# Surrogate-model predictions for materials that may not exist (not first-principles results)

ML-DFT (r2SCAN) run on (001) monoclinic Cr7Ge45 surface (space group C2/m) finished: tensile surface stress averaged over directions = 0.5 N/m
ML-DFT (r2SCAN) run on cubic SnW2 (space group Fd-3m) finished: states at Fermi level = 0.44 per eV per atom
ML-DFT (r2SCAN) run on LaF3 (space group Pnma) finished: transverse sound speed = 2.6 km/s
ML-DFT (r2SCAN) run on (10-12) hexagonal AuAlO2 surface (space group P63/mmc) finished: estimated gap at face = 0.6 eV
ML-DFT (r2SCAN) run on Nb2N (space group Pnma) finished: least unscreened plasma energy over polarisations = 3.9 eV
ML-DFT (r2SCAN) run on monoclinic RbAgCdBr4 (space group P21/m) finished: r2SCAN gap without the coupling = 2.7 eV
ML-DFT (r2SCAN) run on tetragonal Nb5Mo4Mn (space group P4/mmm) (remark: probably metallic, and in good metals electrons carry most of the heat) finished: minimum lattice thermal conductivity = 1.0 W/(m K)
ML-r2SCAN+U+rVV10 run on TlMo2O2At7 (space group P-1) finished: Young's modulus = 21 GPa